β-(Al0.125Ga0.875)2O3/β-Al0.5In0.5GaO3 heterostructure (substrate: β-In0.25Ga1.75O3(001)) by an ML model of a dielectric-dependent hybrid with spin–orbit coupling (remark: this method failed a lab check) -> hole barrier from the first layer into the second -0.1 eV
C2H6N8O3Pb in P21/c, no. 14 by ML-r²SCAN+rVV10 -> mean electron mass 5 electron masses
AlGaN (18.75% Al)/In0.125Al0.8125Ga0.0625N heterostructure (substrate: GaN(0001)) by ML-HSE06 with spin–orbit coupling (remark: this method failed a lab check) -> electron barrier from the first layer into the second 0.4 eV
vanadium metal (V) in Pm-3n, no. 223, single strontium impurity atom by ML-DFT (r2SCAN) -> heat of solution from its element 4.8 eV